About these data: all values are estimated by a machine-learned model of the named method and are neither calculated nor measured. Some random noise has been added.

Note that the surrogate HSE06 binding energy for neutral defects (positive = bound) for the V_Si–Hf_i complex in Si (silicon) is 3.1 eV.
The predicted binding energy (positive if they attract) (between neutral defects) for a pair made of S at the O position and W in an interstitial position in α-tin(II) oxide, using surrogate HSE06, is -0.7 eV.
For the F_Te-Mo_Zn associate in zinc telluride (ZnTe), the binding energy of the complex for neutral defects (> 0 is attractive) expected from surrogate HSE06 is about 0.9 eV.
Here the energy of segregation (dopant at the optimal interface site minus dopant in the semiconductor) for the HfN (rock salt)/Si(110) interface with the S_i defect (remark: an idealized interface) is given by surrogate r2SCAN as about -2.9 eV.
For a system consisting of the Cr/SiGe(110) heterointerface hosting an extra scandium atom between lattice sites (remark: an idealized interface), the surrogate r2SCAN segregation energy (final minus initial energy as the dopant leaves the semiconductor interior for the best interface site) is about -2.2 eV.
